These calculated values have been blurred a little, so none is exact

{"compound": "zinc-blende CdTe", "system": "Cl_Te-V_Cd pair", "method": "approximate HSE06", "complex binding energy with E_F at the valence band's top [eV]": 0.82}
{"compound": "crystalline InGaZnO4, with Ga and Zn ordered in rows", "system": "nearest-neighbor pair of Sn on the Ga site and a Li_Zn substitution", "method": "approximate HSE06", "binding energy associated with Li_Zn(+1) + Sn_Ga(+1) → Li_Zn–Sn_Ga(+2) [eV]": -0.02}
{"compound": "rhombohedral LaAlO3", "space_group": "R-3c", "system": "first-neighbour pair formed by substitutional N on the O site and N on the O sublattice", "method": "approximate HSE06", "fixed-charge binding energy for N_O(-1) + N_O(-1) → N_O–N_O(-2) [eV]": -0.15}
{"compound": "Hf0.5Zr0.5O2 in hafnia's polar orthorhombic form, with Hf and Zr in alternate (001) planes", "system": "W occupying one Hf site immediately neighbouring La on the Zr sublattice", "method": "approximate HSE06", "association energy for La_Zr(-1) + W_Hf(+2) → La_Zr–W_Hf(+1) [eV]": 0.58}
{"compound": "zinc-blende GaAs", "system": "Si atom occupying an As site next to a vacancy on the As site", "method": "approximate HSE06", "remark": "v_As can rearrange into a lower defect", "energy lowering upon pairing, Si_As(-1) + v_As(+3) → Si_As–v_As(+2) [eV]": 0.9}
{"compound": "diamond cubic Si", "system": "Au_Si-Cr_i pair", "method": "approximate HSE06", "binding energy for all-neutral constituents [eV]": 2.19}
{"compound": "cubic BAs", "space_group": "F-43m", "system": "single As vacancy and the C_As substitutional defect side by side", "method": "approximate HSE06", "remark": "C_As–v_As(0) can rearrange into a lower defect; v_As(0) can rearrange into a lower defect", "binding energy (positive if they attract) (between neutral defects) [eV]": 2.04}
{"compound": "rutile SnO2", "system": "gallium in place of one tin atom paired with a gallium atom occupying a tin site", "method": "approximate HSE06", "remark": "the host may rearrange around Ga_Sn–Ga_Sn(+1)", "binding energy when E_F lies at the valence band's top [eV]": -0.21}
{"compound": "bixbyite In2O3", "space_group": "Ia-3", "system": "Mg on In's site next to Ti on In's site", "method": "approximate HSE06", "fixed-charge binding energy for Mg_In(-1) + Ti_In(+1) → Mg_In–Ti_In(0) [eV]": 0.2}
{"compound": "alpha-Al2O3", "system": "complex of Y replacing an Al atom and a vacancy on the Al site", "method": "approximate HSE06", "remark": "Y_Al–v_Al can rearrange into a lower defect; v_Al can rearrange into a lower defect", "binding energy (positive if they attract) (Y_Al(0) + v_Al(0) → Y_Al–v_Al(0)) [eV]": 0.67}
{"compound": "β-Si3N4", "space_group": "P63/m", "system": "substitutional Ge on the Si site and a vacant Si site side by side", "method": "approximate HSE06", "remark": "Ge_Si–v_Si(-4) may not be converged; Ge_Si–v_Si can rearrange into a lower defect; v_Si(-4) may not be converged; v_Si can rearrange into a lower defect", "binding energy (attraction positive) for Ge_Si(0) + v_Si(-4) → Ge_Si–v_Si(-4) [eV]": 0.03}
{"compound": "wurtzite AlN", "system": "Si at a site normally held by Al in the first coordination shell of Zr substituting for Al", "method": "approximate HSE06", "stabilization energy of the pair in Si_Al(+1) + Zr_Al(-1) → Si_Al–Zr_Al(0) [eV]": 0.64}
{"compound": "4H-SiC", "system": "complex of the H interstitial and the Si monovacancy at nearest-neighbour separation", "method": "approximate HSE06", "remark": "v_Si–H_i can rearrange into a lower defect; v_Si can rearrange into a lower defect", "pair binding energy (v_Si(0) + H_i(-1) → v_Si–H_i(-1)) [eV]": 4.77}
{"compound": "polar orthorhombic HfO2", "system": "Al substituting for Hf immediately neighbouring La occupying one Hf site", "method": "approximate HSE06", "remark": "the host may rearrange around Al_Hf–La_Hf(+1); the host may rearrange around La_Hf(+1)", "binding energy (positive if they attract) (Al_Hf(0) + La_Hf(+1) → Al_Hf–La_Hf(+1)) [eV]": 1.65}
{"compound": "2H-WSe2", "system": "Nb on W's site next to a vacancy of W", "method": "approximate HSE06", "binding energy, neutral complex from neutral partners [eV]": 0.46}
{"compound": "wurtzite GaN", "system": "F at an interstitial site paired with Be at a site normally held by Ga at nearest-neighbour distance", "method": "approximate HSE06", "remark": "Be_Ga–F_i(+1) can rearrange into a lower defect; Be_Ga–F_i can rearrange into a lower defect; F_i can rearrange into a lower defect", "complex binding energy, Be_Ga(0) + F_i(+1) → Be_Ga–F_i(+1) [eV]": 1.85}
{"compound": "monoclinic Ga2O3", "system": "Sn on Ga's site next to Zr on Ga's site", "method": "approximate HSE06", "pair binding energy at total charge +2 [eV]": -0.64}
{"compound": "wurtzite ZnO", "system": "copper in place of one zinc atom next to nitrogen on the oxygen site", "method": "approximate HSE06", "binding energy of the pair in charge state -1 [eV]": -0.01}
{"compound": "CuAu-I ordered InGaAs2", "space_group": "P-4m2", "system": "complex of beryllium substituting for gallium and substitutional carbon on the arsenic sublattice, an ordered alloy", "method": "approximate HSE06", "E_B (neutral) [eV]": 0.02}
{"compound": "α-quartz SiO2", "system": "nearest-neighbor pair of a hydrogen interstitial and a gallium atom occupying a silicon site", "method": "approximate HSE06", "binding energy (positive if they attract) (Ga_Si(-1) + H_i(+1) → Ga_Si–H_i(0)) [eV]": 1.96}
{"compound": "argutite (GeO2)", "system": "complex of a vacant O site and a H_i interstitial", "method": "approximate HSE06", "remark": "the atom fills the vacancy", "binding energy with the Fermi level at the conduction band's bottom [eV]": 1.54}
{"compound": "monoclinic ZrO2", "system": "Hf occupying one Zr site in the first coordination shell of a single Nb atom replacing Zr", "method": "approximate HSE06", "neutral complex dissociation energy [eV]": -0.42}
{"compound": "germanium", "system": "B on Ge's site next to S on Ge's site", "method": "approximate HSE06", "binding energy of the 0 complex [eV]": -0.48}
{"compound": "cubic diamond (C)", "system": "one Sn atom in place of a host C atom immediately neighbouring a single B atom replacing C", "method": "approximate HSE06", "binding energy, neutral complex from neutral partners [eV]": 1.64}
{"compound": "zinc-blende ZnSe", "system": "nearest-neighbor pair of Li in place of one Zn atom and Li at a Zn site", "method": "approximate HSE06", "equilibrium binding energy at the conduction band's bottom [eV]": -0.09}
{"compound": "wurtzite BeO", "space_group": "P63mc", "system": "oxygen vacancy paired with interstitial hydrogen", "method": "approximate HSE06", "fixed-charge binding energy (q = -1) [eV]": 0.98}
{"compound": "rock-salt MgO", "system": "N_O-V_Mg pair", "method": "approximate HSE06", "remark": "N_O–v_Mg(+3) can rearrange into a lower defect; N_O–v_Mg can rearrange into a lower defect", "binding energy of the +3 complex [eV]": 5.18}
{"compound": "zircon, ZrSiO4", "system": "complex of F replacing an O atom and La on the Zr site", "method": "approximate HSE06", "remark": "F_O–La_Zr(-2) has rearranged away from the named sites; the host may rearrange around F_O–La_Zr(-2); the host may rearrange around F_O(-1)", "binding energy evaluated at the host's own trapped electron's level [eV]": 0.13}
{"compound": "hexagonal BN", "system": "first-neighbour pair formed by the N_B substitutional defect and a single N atom replacing B", "method": "approximate HSE06", "remark": "the host may rearrange around N_B–N_B(-1); the host may rearrange around N_B(-1)", "reaction energy gain for N_B(-1) + N_B(0) → N_B–N_B(-1) [eV]": 0.67}